Output of a DFT surrogate for possibly hypothetical materials (not calculations)

[ML-r2SCAN meta-GGA] Cs3BS3 (P21/c): optical dielectric constant = 3.39
[ML-HSE06 hybrid DFT] AgPtBr5 (C2/c): optical dielectric constant = 6.40
[ML-HSE06 hybrid DFT] RbVO6S (P212121): optical dielectric constant = 2.86
[ML-HSE06 hybrid DFT] AgNi(SO4)F·2H2O (P21/m): optical dielectric constant = 2.67
[ML-HSE06 hybrid DFT] Ga4SiSbTeAs (I-42m): optical dielectric constant = 11.9
[ML-r2SCAN meta-GGA] TaVO5 (P-1): ε∞ (r2SCAN) = 4.87
[ML-r2SCAN meta-GGA] TiSrNaSbO6 (F-43m): ε∞ (r2SCAN) = 4.53
[ML-HSE06 hybrid DFT] HoKTe2 (R-3m): optical dielectric constant = 5.80
[ML-r2SCAN meta-GGA] Li3TaO4 (I-43m): ε∞ (r2SCAN) = 3.56
[ML-r2SCAN meta-GGA] AuRbCl2 (Cm): ε∞ (r2SCAN) = 2.85
[ML-r²SCAN+U and HSE06] Ni3Ga2MgSrF16 (P-31c): optical dielectric constant = 2.14
[ML-HSE06 hybrid DFT] Ir3Sn3Sr4O16 (C2/m): optical dielectric constant = 5.01
[ML-r2SCAN meta-GGA] TaMgLaCaO6 (P-1): optical dielectric constant = 4.15
[ML-HSE06, on the structure from r²SCAN+rVV10] sodium antimony disulfide (NaSbS2) (C2/c): ε∞ (HSE06) = 6.75
[ML-r2SCAN meta-GGA] SrPbO2 (P21/m): ε∞ (r2SCAN) = 4.59
[ML-r²SCAN+U and HSE06] Al4MgO8 (Pm): optical dielectric constant = 2.81
[ML-HSE06 hybrid DFT] Ti3Ba4O10 (I4/mmm): optical dielectric constant = 4.92
[ML-r2SCAN meta-GGA] lead metaborate (PbB2O4) (Pbcn): ε∞ (r2SCAN) = 3.53
[ML-r2SCAN meta-GGA] Al4Sr2Si3O16 (I4122): optical dielectric constant = 2.54
[ML-HSE06 hybrid DFT] Mn2CoKO6 (P-31m): optical dielectric constant = 4.45
[ML-r²SCANh] Ti4Cu3Ga2K3O12 (C2/m): optical dielectric constant = 4.76
[ML-HSE06, on the structure from r²SCAN+U] VCa6O8 (Fm-3m): optical dielectric constant = 3.44
[ML-HSE06 hybrid DFT] SnAu2CaS4 (C2/c): optical dielectric constant = 5.90
[ML-HSE06 hybrid DFT] Ta2Al2Sr4Li2ON8 (P21/c): optical dielectric constant = 4.60
[ML-r²SCAN and HSE06] magnesium perchlorate (Mg(ClO4)2) (P21/c): optical dielectric constant = 2.27
[ML-r2SCAN meta-GGA] rubidium hexafluorogermanate (Rb2GeF6) (I-42m): optical dielectric constant = 1.95
[ML-r2SCAN meta-GGA] LiS2N3 (Cmc21): optical dielectric constant = 4.05
[ML-r2SCAN meta-GGA] Sc6SrBa3O13 (Iba2): ε∞ (r2SCAN) = 4.23
[ML-r²SCAN and r²SCAN+rVV10] CaNa2GeCl6 (R3): optical dielectric constant = 3.02
[ML-DFT (PBEsol)] orthorhombic bismuth tungstate (Pca21): optical dielectric constant = 6.22
[ML-r2SCAN meta-GGA] CaSb2Te4 (R-3m): ε∞ (r2SCAN) = 17.2
[ML-HSE06 hybrid DFT] Ag2Zn3S2O6 (P4): optical dielectric constant = 3.76